Machine-learning estimates, not calculations

Compound  Theory  Remark  Work of separation [J/m²]
hexagonal HfB2 (10-11)/cubic YB12 (111) interface  ML-estimated r²SCAN+rVV10  -  4.7
rhombohedral ZnSnO3 (11-20)/orthorhombic LaCrO3 (100) interface  ML-estimated r²SCAN+rVV10  -  3.2
orthorhombic Nb2C (201)/orthorhombic VB (010) interface  ML-estimated r²SCAN+rVV10  -  5.8
cubic MgPd (111)/hexagonal Zr2InN (0001) interface  ML-estimated r²SCAN+rVV10  -  3.5
I-4 Ni3P(110) on Fd-3m TiW(110) [bcc (110)]  ML-estimated r²SCAN+rVV10  -  4.3
I4/mcm CuAl2(211) on R-3m KDyS2(10-14)  ML-estimated r²SCAN+rVV10  this method failed a lab check: work of separation  0.9
Cmcm ScGe(111) on Pnma ZrGe(110)  ML-estimated r²SCAN+rVV10  -  2
Pm-3m LaB6(111) on P63/mmc MoSe2(0001)  ML-estimated r²SCAN+rVV10  this method failed a lab check: work of separation  0.4
cubic V (100)/orthorhombic Sr2Nb2O7 (010) interface  ML-estimated r²SCAN+rVV10  this method failed a lab check: work of separation  2.1
rhombohedral Ni3C (10-14)/rhombohedral CaCN2 (01-12) interface  ML-estimated r²SCAN+rVV10  this method failed a lab check: work of separation  1.3
P21/m TaS3(10-2) on I4/mmm Ca4Sb2O(001)  ML-estimated r²SCAN+rVV10  this method failed a lab check: work of separation  0.4
I4/mmm MoSi2(110) on P63/mmc WB2(0001)  ML-estimated r²SCAN+rVV10  -  5
P63/mmc CuS(0001) on P4/mmm FePt(001)  ML-estimated r²SCAN+rVV10  -  4.2
cubic Ag (100)/hexagonal Zr5Al3C (10-10) interface  ML-estimated r²SCAN+rVV10  -  2.9
P6/mmm YSi2(10-11) on Fm-3m K2O(111)  ML-estimated r²SCAN+rVV10  this method failed a lab check: work of separation  0.4
cubic LaRh2 (111)/cubic GaN (111)A interface  ML-estimated r²SCAN+rVV10  this method failed a lab check: work of separation  3
cubic PdGa (100)/orthorhombic VB (010) interface  ML-estimated r²SCAN+rVV10  -  3.6
Pm-3m SrTl(110) on Cm AlGa3N4(010) [wurtzite (11-20)]  ML-estimated r²SCAN+rVV10  this method failed a lab check: work of separation  1.3
Fm-3m Au(100) on F-43m ZnTe(111)B  ML-estimated r²SCAN+rVV10  this method failed a lab check: work of separation  1.1
hexagonal YGa2 (10-11)/tetragonal Ag2ZnSnS4 (001) interface  ML-estimated r²SCAN+rVV10  this method failed a lab check: work of separation  1.2
cubic BaS (100)/rhombohedral YOF (0001) interface  ML-estimated r²SCAN+rVV10  -  0.4
hexagonal Ru (10-10)/tetragonal Co2B (110) interface  ML-estimated r²SCAN+rVV10  -  5
monoclinic NbAs2 (20-1)/monoclinic Ni3Sn4 (20-1) interface  ML-estimated r²SCAN+rVV10  -  2
tetragonal TiAl3 (001)/tetragonal LaCuOSe (102) interface  ML-estimated r²SCAN+rVV10  this method failed a lab check: work of separation  1.6